LaAsTe(001) [Pnma] on Bi2In4S9(100) [P21/m]
functional: ML-r²SCAN+rVV10
remark: this method failed a lab check
work of separation (WoS): 0.6 J/m²

Re(0001)/Pd-ended PdCoO2(0001) (delafossite type) stack
functional: ML-r²SCAN+rVV10
remark: this method failed a lab check
interfacial cleavage energy: 5.5 J/m²

Sc2OsGa(201) (P4/mmm)
functional: ML-DFT-r2SCAN
electron work function: 3.7 eV

Na3Ag3BeCl8 (P-1)
functional: ML-DFT-HSE06
predicted band gap: 4.1 eV

CaIr (I41/amd)
functional: ML-DFT-r2SCAN
bulk modulus: 83 GPa

FeCu(101) (P4/nmm)
functional: ML-DFT-r2SCAN
electron work function: 4.3 eV

In3Cu10Rh5 (R32)
functional: ML-DFT-r2SCAN
ΔHf: -0.1 eV atom⁻¹

NaInP2S7 (C2), (210) surface, from the bulk band edges
functional: ML-DFT-HSE06
ionization potential: 6.9 eV

WCrRh6(10-13) (P-6m2)
functional: ML-DFT-r2SCAN
electron work function: 4.6 eV

Pt5GaGe(103) (P4/mmm)
functional: ML-DFT-r2SCAN
electron work function: 5.1 eV

ScP in contact with diamond(110)
functional: ML-DFT-r2SCAN
interface energy: 4.2 J/m²

Zn2In2FePd5 (P4/mmm)
functional: ML-DFT-r2SCAN
ΔHf: -0.4 eV atom⁻¹

Sn2Sb2Te (Cmc21)
functional: ML-r²SCAN+rVV10
ΔHf: 0.0 eV atom⁻¹

Ba4Zn3Ga2S10 (R3)
functional: ML-r²SCANh
static relative permittivity: 12

La5MgFeSnPtO14 (C2/c), (001) surface, from the bulk band edges
functional: ML-r²SCAN+U
ionization potential: 4.8 eV

Ga6Au11 (R-3m)
functional: ML-DFT-HSE06
predicted band gap: 0.0 eV

La2NdP6O18F3(001) (C2/m)
functional: ML-DFT-r2SCAN
surface energy σ: 0.4 J/m²

Cr2TiO8 (P213), at 300 K
functional: ML-r²SCAN+U
lattice thermal conductivity κ_pure of isotopically pure material: 1.3 W m⁻¹ K⁻¹

La3Y12Sc (P4/mmm)
functional: ML-DFT-r2SCAN
predicted band gap: 0.0 eV

SrGe2O5 (P-1), substitutional Bi impurity at the Sr site, in the growth that favours it most
functional: ML-r²SCAN with HSE06 band edges
remark: further charges may be stable
E_form (EF at midgap): -0.3 eV

BaCo (P4/mmm), (101) surface
functional: ML-DFT-r2SCAN
surface energy σ: 0.4 J/m²

Zn8PtTe7(331) (F-43m), from the bulk band edges
functional: ML-DFT-HSE06
ionization potential: 5.3 eV

NaCl (Cmcm)
functional: ML-r²SCAN and r²SCAN+rVV10
ε_inf: 2.4

non-crystalline silicon aluminum titanium oxide (Al/(Si+Al+Ti) = 0.38, Ti/(Si+Al+Ti) = 0.1)
functional: ML-DFT-r2SCAN
remark: a learned potential made the glass
static dielectric constant: 6.0

Co5Pt7(111) (P4/mmm)
functional: ML-DFT-r2SCAN
surface energy σ: 2.0 J/m²

Y3Au3Sb4 (I-43d), substitutional B impurity at the Sb site
functional: ML-r²SCAN with HSE06 band edges
remark: further charges may be stable
acceptor ionization energy (0/-): 0.4 eV

Ce2Mn6Fe12Sb2Se7 (I-4m2)
functional: ML-DFT-r2SCAN
bare plasma frequency ωpl: 1.5 eV

AlTaS4 (Pbcn), vacancy-mediated S self-diffusion, ion charge: -2, path: the easiest
functional: ML-HSE06 on a learned potential's paths
migration energy ΔEm: 1.1 eV

amorphous As70Ta30 oxynitride with 12% N
functional: ML-DFT-r2SCAN
remark: a learned potential made the glass
formation energy per atom: -2.0 eV atom⁻¹

Cs2Cu3GeSe6 (R-3m)
functional: ML-r²SCAN+rVV10
bulk modulus: 30 GPa

AsTeS (P-1)
functional: ML-DFT-r2SCAN
ΔHf: 0.0 eV atom⁻¹

PbTiO3/CaHf0.25Sn0.75O3 heterostructure, strained to KTaO3 (001)
functional: an ML model of a dielectric-dependent hybrid + SOC
remark: this method failed a lab check
barrier height for electrons going from PbTiO3 to CaHf0.25Sn0.75O3: 1.4 eV